# Machine-learning estimates (not first-principles results)

ML-r2SCAN+rVV10 with HSE06 band edges run on I-42d CuAlSe2(110) on F-43m AlAs(100) finished: band offset VBM(CuAlSe2) − VBM(AlAs) = -0.19 eV
ML-DFT (r2SCAN) run on monoclinic BaMo (#10), neutral Va_Ba defect, Ba-rich finished: energy of formation = 1.54 eV
an ML model of a learned potential run on melt-quenched amorphous 78SiO2–22Al2O3 (mol%) finished: density = 2.36 g cm⁻³
ML-DFT (r2SCAN) run on Co3Ir/a-Al2O3 stack (remark: a learned potential made the glass) finished: W_sep (unrelaxed) = 1.75 J/m²